Estimated by a model fitted to DFT

surrogate r2SCAN+rVV10 run on tetragonal CoPt(001)/sodalite-type Ca4Al6O13(100) junction (remark: this method failed a lab check: work of separation) finished: work of separation = 0.7 J/m²
surrogate r2SCAN+rVV10 run on orthorhombic PtGeSe(100)/2H-AgAlO2(10-10) junction finished: work of separation = 1.02 J/m²
surrogate r2SCAN+rVV10 run on monoclinic Nb2Se(100)/body-centered tetragonal In(001) junction finished: work of separation = 1.43 J/m²
surrogate r2SCAN+rVV10 run on bcc Cs(110)/monoclinic SrBi2O4(100) junction (remark: this method failed a lab check: work of separation) finished: work of separation = 0.26 J/m²
surrogate r2SCAN+rVV10 run on fcc Rh(110)/perovskite KMgH3(110) junction (remark: this method failed a lab check: work of separation) finished: work of separation = 2.57 J/m²
surrogate r2SCAN+rVV10 run on I-42d ZnSnP2(110) on P3121 Se(10-10) finished: work of separation = 0.37 J/m²
surrogate r2SCAN+rVV10 run on orthorhombic Pd3Te2(110)/orthorhombic NiSi(011) junction finished: work of separation = 2.48 J/m²
surrogate r2SCAN+rVV10 run on I-4 Zr3Te(101) on P63mc InN(11-20) (remark: this method failed a lab check: work of separation) finished: work of separation = 2.75 J/m²
surrogate r2SCAN+rVV10 run on cubic YPt3(111)/trigonal Ti2O(01-11) junction finished: work of separation = 3.5 J/m²
surrogate r2SCAN+rVV10 run on hexagonal TiB2(10-12)/rhombohedral Bi2Se3(0001) junction (remark: this method failed a lab check: work of separation) finished: work of separation = 1.89 J/m²
surrogate r2SCAN+rVV10 run on P6222 TaGe2(0001) on Fm-3m KCl(110) (remark: this method failed a lab check: work of separation) finished: work of separation = 0.63 J/m²
surrogate r2SCAN+rVV10 run on β-PbF2(110)/cubic CuI(110) junction finished: work of separation = 0.42 J/m²